README: all listed values are machine-learned estimates of what the stated method would give and should not be cited as calculations or measurements. Some random noise has been added.

ML-HSE06 binding energy of the complex (isolated defects minus complex) for neutral defects for the tellurium–chromium complex (TeC–CrSi) in 3C-silicon carbide: 2.37 eV.
The ML-HSE06 result for the binding energy (positive if they attract) (between neutral defects) of Al on Ga's site next to interstitial Al in zinc-blende GaP (F-43m) is 0.6 eV.
The ML-HSE06 data give the binding energy for neutral defects (positive means attraction) for the Sc_Zn–Nb_Zn complex in wurtzite zinc oxide as 0.0 eV.
The ML-HSE06 prediction for the association energy (neutral pair from neutral constituents, energy released on pairing) of the (Bi_O + Pd_Ge) complex in tetragonal germanium(IV) oxide is about 2.8 eV.
For the (Sb_O + Znᵢ) complex in anatase TiO₂ (I4₁/amd), ML-HSE06 gives the pair binding energy (neutral pair from neutral constituents, positive = bound) as about 1.27 eV.
For the Zr(Ga)-Ni(i) complex in CuAu-I ordered InGaAs2 (P-4m2, an ordered alloy), the ML-HSE06 E_b for neutral defects (energy released on pairing) is 1.40 eV.
This section concerns a single As atom replacing S in the first coordination shell of substitutional Fe on the W site in 1L-WS$_{2}$, whose neutral-pair binding energy in ML-HSE06 is 0.94 eV.
